Surrogate-model predictions

compound  space group  case  theory  remark  result
monoclinic HfO₂  P2₁/c  Nᵢ–Nᵢ  ML-HSE06  -  Eb ((Nᵢ–Nᵢ)[6−] formed from Nᵢ[3−] + Nᵢ[3−], positive if bound) -1.05 eV
beta-Ga₂O₃  -  Oᵢ–P_O  estimated HSE06  shallow levels aren't counted  transition level (1+/3+) above Ev 2.22 eV